Compound  Space group  System  Functional  Remark  Result
Sb5 Se1 Sr8  I-4  -  ML-r2SCAN+rVV10  -  estimated band gap 0.00 eV
K4 Li4 Mo3 Se7  Fm-3m  -  ML-HSE06  -  estimated band gap 1.53 eV
Al3 Ga1 O12 Tm4  R32  F_O, in the growth that favours it most  ML-r2SCAN with HSE06 band edges  further charges may be stable  formation energy with Fermi level in mid gap 0.37 eV
La1 Na1 Sb1  P6_3/mmc  (0001) facet  ML-r2SCAN  -  work function 2.14 eV
a-Fe79N18W3  -  -  ML-r2SCAN  a learned potential made the glass; the modulus is about 15% above a fully relaxed glass's  Young's modulus 153 GPa
MgCd2Se2S  Cmc21  Cl on Se's site  ML-HSE06  further charges may be stable  transition level above valence band (+1/0) 2.46 eV
amorphous 47.3ZrO2–23.7Al2O3–18.3Bi2O3–10.7Ta2O5 (mol%)  -  -  ML-r2SCAN+rVV10  a learned potential made the glass  density 6.26 g/cm³
Ag2SrCu3F12  C2/m  -  ML-r2SCAN  -  estimated band gap 0.00 eV
MgSc8Al8Au  R-3m  -  ML-r2SCAN  -  estimated band gap 0.00 eV
amorphous B60Co40 oxide  -  -  ML-r2SCAN  a learned potential made the glass  static dielectric constant 6.99
amorphous 52TeO2–48CaO (mol%)  -  -  ML-r2SCAN with HSE06's shift  a learned potential made the glass; this method failed a lab check  estimated Tauc gap 3.85 eV
YRhGe  Pnma  (101) surface  an ML model of the study of adsorption in HSE06 (starting from r2SCAN's structures)  -  adsorption energy of O by HSE06 -1.44 eV
Be1 Mg1 S2  Pmn2_1  Po_S, in the growth that favours it most  ML-r2SCAN with HSE06 band edges  further charges may be stable  formation energy with Fermi level in mid gap 1.72 eV
Mg15Al5Fe3Co2N20  P-1  -  ML-r2SCAN  -  estimated band gap 0.43 eV
TaB2(0001) [P6/mmm]/ErAuSn(110) [F-43m] interface  -  -  ML-r2SCAN+rVV10 with HSE06 band edges  this method failed a lab check; 4f levels left out  electron barrier 0.07 eV
Al4 Cu1 La2 Zn3  P-4m2  -  ML-r2SCAN  -  bulk modulus 81 GPa
a-Te0.4B0.4Zr0.2O0.9N0.6  -  -  ML-r2SCAN with HSE06's shift  a learned potential made the glass; this method failed a lab check  estimated Tauc gap 2.84 eV
film of W(110) on AlF3(10−10)  -  -  ML-r2SCAN+rVV10 with HSE06 band edges  -  electron barrier 3.36 eV
a-Ge0.52La0.37Ta0.11O0.955N0.61  -  -  an ML model of a learned potential  -  density 5.60 g/cm³
YIr–GaN(000-1) interface  -  -  ML-r2SCAN  -  interface energy 0.97 J/m²
PdSO3  P21/m  -  ML-r2SCAN  -  electronic permittivity by r2SCAN 4.35
H1 O3 Ta1  P2_1/m  -  ML-r2SCAN+rVV10  -  mean electron mass 0.96 m_e
B1 Ga2  I4/mcm  -  ML-r2SCAN  -  mean linear thermal expansion at 300 K 19.6 ppm/K
amorphous Ga0.9Be0.1O1.45/4H-SiC stack  -  -  ML-r2SCAN with hybrid band edges  a learned potential made the glass; this method failed a lab check  electron barrier -0.88 eV
a-As26Ge17S50Se7  -  -  an ML model of a learned potential  -  density 3.07 g/cm³
Ga2 O7 Si2  P-1  -  ML-HSE06, on the structure from r2SCAN  -  electronic permittivity 3.03
amorphous 33.6Bi2O3–38SiO2–12.4Ta2O5–16.1ZrO2 (mol%)  -  -  ML-r2SCAN+rVV10  a learned potential made the glass  density 6.76 g/cm³
Hf2 O7 Te2  Cm  -  ML-r2SCAN  -  energy of formation -2.40 eV/atom
Mo5 Ta4 W4  P-31m  (10-11) facet  ML-PBEsol  -  work function 4.08 eV
InAs/CdxMg1−xSe (x = 0.3125) interface, coherently strained to (001)-oriented GaSb  -  -  ML-HSE06 with spin–orbit coupling  this method failed a lab check  electron barrier from the first layer into the second 0.99 eV
SbI3 bilayer  -  -  ML-r2SCAN+rVV10  this method failed a lab check  work of separation 0.192 J/m²
Ag2 Ge1 Hg1 S3 Se1  Pmn2_1  (110) facet  ML-r2SCAN  -  ionization energy 5.56 eV